# ML estimates for possibly hypothetical materials (not first-principles results)

Calculations on MnMgPt [P4/mmm] with ML-r²SCAN yield a calculated density of 9 g cm⁻³.
With ML-HSE06, we obtain for Ba7La16Cu4Ti4VO40 [P1] a magnetic moment of 0.03 μB/atom.